Surrogate-model predictions

compound; method; work of separation [J/m²]
K2PdCl4(001) covered by Ag2BaSnS4(001); ML-r2SCAN+rVV10; 0.3